Na2BiAsS4 in P1
functional: ML-r²SCAN and r²SCAN+rVV10
static dielectric constant: 21.8

Sr2Bi2O2Te3 in C2/m, at a temperature of 300 K
functional: ML-r²SCAN
isotopically pure lattice thermal conductivity: 1.44 W/(m K)

orthorhombic CaAg(010) on tetragonal Gd2BiO2(001)
functional: ML-r²SCAN+rVV10
remark: this method failed a lab check
work of separation: 1.92 J/m²

ScInCrF6 in C2
functional: ML-r²SCAN+U
remark: without LO-TO splitting
highest zone-center phonon frequency: 498 cm-1